Machine-learning estimates, not calculations

Within ML-predicted HSE, interstitial H next to interstitial Li in diamond cubic Si [Fd-3m] (remark: shallow levels aren't counted) is found to have a transition level ε(2+/0) measured from the VBM of 0.09 eV.